Estimated by a model fitted to DFT

With ML-predicted r2SCAN+rVV10, we obtain for Fm-3m Ag(111) on I-42d CuAlSe2(101) (remark: this method failed a lab check: work of separation) a work of separation of 0.9 J/m².